# ML estimates for real and hypothetical materials (not first-principles results)

Li2Mn3P9O28(010) (space group P-1, no. 2) by ML-r2SCAN+U → surface energy γ 0.60 J/m^2
niobium selenide (NbSe3) (space group P21/m, no. 11), (10-1) slab by ML-r2SCAN+rVV10 → surface energy γ 0.25 J/m^2
Cd3Si15B5O2(010) (space group Cmcm, no. 63) by ML-r2SCAN → surface energy γ 0.89 J/m^2
ScF6Au(113) (space group P4/mmm, no. 123) by ML-r2SCAN → surface energy γ 0.45 J/m^2